Compound; Symmetry; System; Functional; Result
Y2MoO6; P212121; (010) surface, from the bulk band edges; ML-r2SCAN; valence band maximum below the vacuum level 7.4 eV
Mg₂Cu₃Ir; Aea2; -; ML-r2SCAN, quasi-harmonic to first order; mean linear thermal expansion coefficient at 300 K from r2SCAN 13 ppm/°C
AgGa5Se4S4; P-42m; -; ML-r2SCAN; static dielectric constant ε_0 9
K₃Rb₃V₂Se₂O₆; P2₁/m; -; ML-r2SCAN; shear modulus of elasticity 11 GPa